Crystal; Space group; Case; Functional; Remark; Result
Zr3N4; R-3m; -; ML-r2SCAN, quasi-harmonic to first order; -; mean linear thermal expansion at 300 K by r2SCAN 9.4 10⁻⁶/K
Si/Ge0.28125Si0.71875, (001) orientation, at the in-plane lattice constant of Si0.875Ge0.125; -; -; ML-HSE06 + SOC; this method failed a lab check; hole barrier from the first layer into the second -0.24 eV
Bi(SO4)F; C2/m; -; ML-r2SCAN; -; electronic permittivity 3.14
Sr4In2O; I41/amd; neutral oxygen monovacancy, O-rich limit; ML-r2SCAN; -; formation energy 6.50 eV
In0.125Ga0.875As0.6875P0.3125/Ga0.5625Al0.4375Sb, (110) orientation, at the in-plane lattice constant of In0.962Ga0.038P; -; -; ML-HSE06 + SOC; this method failed a lab check; hole barrier from the first layer into the second -0.71 eV
YCuO2(100) surface; C2/m; from the bulk band edges; ML-HSE06; -; ionization potential 5.59 eV
SnCoOsO6; P312; -; ML-HSE06; -; electronic permittivity 6.55
LiSr3PaO6; R-3c; -; ML-HSE06; -; estimated band gap 5.33 eV
Li2ScAsSe4; P2/m; Cl on Se's site; ML-DD-RSH-CAM; further charges may be stable; transition level above valence band (+1/0) 1.52 eV
amorphous 85.2B2O3-14.8MgO (mol%); -; -; ML-r2SCAN+rVV10; a learned potential made the glass; Young's modulus 38.6 GPa
In8Ge2Te12S9(101) surface; P21/m; -; ML-r2SCAN+rVV10; -; surface energy 0.32 J/m²
Ti3V2Si3Ge3(10-10) surface; P63/mcm; -; ML-PBEsol; -; surface energy 1.97 J/m²